Estimates for ideal, clean interfaces

[estimated r²SCAN+rVV10] orthorhombic Sb₂Se₃(100) on tetragonal BaTe₂(112): work of separation W_sep = 0.35 J m⁻²
[estimated r²SCAN+rVV10] trigonal PtSe₂(0001) on cubic Nb₃Te(111): work of separation W_sep = 2.28 J m⁻²
[estimated r²SCAN+rVV10] Fm-3m ScSe(100) on Fd-3m YIr2(111): work of separation W_sep = 2.32 J m⁻²
[estimated r²SCAN+rVV10] hexagonal Ti₂AlC(0001) on tetragonal CuBSe₂(110) (remark: this method failed a lab check: work of separation): work of separation W_sep = 2.94 J m⁻²
[estimated r²SCAN+rVV10] cubic CuI(111)B on tetragonal Ca₃BN₃(110): work of separation W_sep = 0.39 J m⁻²
[estimated r²SCAN+rVV10] monoclinic Ta₂Te₃(20-1) on tetragonal Zr₂Ni(101): work of separation W_sep = 1.6 J m⁻²
[estimated r²SCAN+rVV10] tetragonal NbAs(103) on orthorhombic Pd₂B(110): work of separation W_sep = 1.88 J m⁻²
[estimated r²SCAN+rVV10] P63/mcm Nb5N6(10-12) on P4/mmm CoPt(101): work of separation W_sep = 2.27 J m⁻²